Machine-learning estimates, not calculations

According to ML-predicted HSE06, a single Zr atom replacing Hf and a single H interstitial on neighbouring sites in polar orthorhombic HfO2 (remark: shallow levels aren't counted) has a location of ε(+1/-1) above the valence band edge of 3.99 eV.